Estimates for ideal, clean interfaces

{"formula": "film of tetragonal Na2HgO2 (001) on tetragonal CuGaTe2 (110)", "xc": "ML-r2SCAN+rVV10", "work of separation per unit area [J m⁻²]": 0.2}
{"formula": "AlN (11−20) (wurtzite type)/Pb (001) interface", "xc": "ML-r2SCAN+rVV10", "remark": "this method failed its lab check", "interface separation energy [J m⁻²]": 0.7}
{"formula": "Pm-3m PaIr3(111) on I41/amd Sn(110)", "xc": "ML-r2SCAN+rVV10", "work of separation per unit area [J m⁻²]": 2.9}
{"formula": "film of tetragonal K2PtCl4 (001) on rhombohedral BaSiF6 (10-10)", "xc": "ML-r2SCAN+rVV10", "work of separation per unit area [J m⁻²]": 0.5}
{"formula": "film of hexagonal Sc5Ge3 (0001) on hexagonal Ti2InN (0001)", "xc": "ML-r2SCAN+rVV10", "work of separation per unit area [J m⁻²]": 3.4}
{"formula": "ZrO2 (001) (tetragonal zirconia structure)/Sc (0001) interface", "xc": "ML-r2SCAN+rVV10", "remark": "this method failed a lab check: a work of adhesion's change between two substrates", "interface separation energy [J m⁻²]": 2.6}
{"formula": "film of cubic HfW2 (100) on trigonal MgI2 (0001)", "xc": "ML-r2SCAN+rVV10", "remark": "this method failed a lab check: work of separation", "work of separation per unit area [J m⁻²]": 0.7}
{"formula": "film of cubic LaRh2 (111) on cubic Pd13Te3 (111)", "xc": "ML-r2SCAN+rVV10", "work of separation per unit area [J m⁻²]": 3.7}
{"formula": "film of orthorhombic GdAlO3 (100) on cubic ScNiBi (110)", "xc": "ML-r2SCAN+rVV10", "work of separation per unit area [J m⁻²]": 1.1}
{"formula": "film of cubic Ra (100) on cubic YPd3 (100)", "xc": "ML-r2SCAN+rVV10", "work of separation per unit area [J m⁻²]": 2.2}
{"formula": "HfSi2 (111) (C49 type)/Sb (0001) interface", "xc": "ML-r2SCAN+rVV10", "remark": "this method has passed no lab check, and failed one on pairs that react", "interface separation energy [J m⁻²]": 0.8}
{"formula": "P42/mnm IrO2(110) on P6/mmm HfB2(0001)", "xc": "ML-r2SCAN+rVV10", "work of separation per unit area [J m⁻²]": 5.7}
{"formula": "Pm-3m LaMg(110) on Fm-3m Pt(100)", "xc": "ML-r2SCAN+rVV10", "work of separation per unit area [J m⁻²]": 4.8}
{"formula": "Li(110) on LaAlO3(10−10) (rhombohedral perovskite structure)", "xc": "ML-r2SCAN+rVV10", "remark": "this method failed a lab check: a work of adhesion's change between two substrates", "interface separation energy [J m⁻²]": 1.2}
{"formula": "P42/mnm CrO2(100) on Imma BaPbO3(121)", "xc": "ML-r2SCAN+rVV10", "remark": "this method failed a lab check: work of separation", "work of separation per unit area [J m⁻²]": 2.4}
{"formula": "Pm-3m CuAu3(110) on P63/mmc WS2(0001)", "xc": "ML-r2SCAN+rVV10", "remark": "this method failed a lab check: work of separation", "work of separation per unit area [J m⁻²]": 0.9}
{"formula": "film of cubic RuAl (100) on hexagonal YSF (10-10)", "xc": "ML-r2SCAN+rVV10", "remark": "this method failed a lab check: work of separation", "work of separation per unit area [J m⁻²]": 1.6}
{"formula": "Ni2B (112) (CuAl2 type)/Rh (111) interface", "xc": "ML-r2SCAN+rVV10", "remark": "this method has passed no lab check, and failed one on pairs that react", "interface separation energy [J m⁻²]": 4.6}
{"formula": "VSi2 (0001) (C40 type)/Sn (100) interface", "xc": "ML-r2SCAN+rVV10", "remark": "this method has passed no lab check, and failed one on pairs that react", "interface separation energy [J m⁻²]": 1.7}
{"formula": "film of cubic SrTiO3 (110) on tetragonal BaMoO4 (001)", "xc": "ML-r2SCAN+rVV10", "work of separation per unit area [J m⁻²]": 0.9}
{"formula": "film of tetragonal ZnCN2 (110) on tetragonal AgAlSe2 (110)", "xc": "ML-r2SCAN+rVV10", "work of separation per unit area [J m⁻²]": 0.5}
{"formula": "R-3m NaHoS2(10-14) on Immm RbO(001)", "xc": "ML-r2SCAN+rVV10", "work of separation per unit area [J m⁻²]": 0.3}
{"formula": "LaOCl (001) (matlockite type)/RuAl (110) interface", "xc": "ML-r2SCAN+rVV10", "remark": "this method failed a lab check: a work of adhesion's change between two substrates", "interface separation energy [J m⁻²]": 0.6}
{"formula": "P63/mmc C(0001) on R3m Sb2TeSe2(0001)", "xc": "ML-r2SCAN+rVV10", "remark": "this method failed a lab check: work of separation", "work of separation per unit area [J m⁻²]": 0.3}